Within ML-r²SCAN, orthorhombic TaSr2N3 [Cmce, orthorhombic] is found to have a highest phonon frequency ω_max of 924 cm⁻¹.
Within ML-r²SCAN, trigonal Al7Mg12Ca2 [P-3, trigonal] is found to have a reflectance at the dip of 73.5 %.
Within ML-r2SCAN+rVV10, amorphous Ge0.39As0.33S0.28 (remark: a learned potential made the glass) is found to have an average number of nearest neighbors per atom of 3.1.
Li3SrGaSe4 [Pnma] was studied in ML-r2SCAN shifted to the HSE06 gap, where its α_dir(589 nm) equals 0.0 per μm.
Within ML-r²SCAN, monoclinic YLaGe3N4 [P21, monoclinic] is found to have a volume of 15.5 Å^3/atom.
Within ML-r²SCAN, orthorhombic Ti2TeCoAu2Al2 [Imm2, orthorhombic] is found to have an Im ε_inter at ħω = 1 eV of 24.7.
Within ML-r2SCAN shifted to the HSE06 gap + SOC, K3BiCl6 [P42/m] is found to have a refractive index at 589 nm of 1.88.
orthorhombic InSnMg [Amm2, orthorhombic] was studied in ML-r²SCAN, where its volume equals 25.2 Å^3/atom.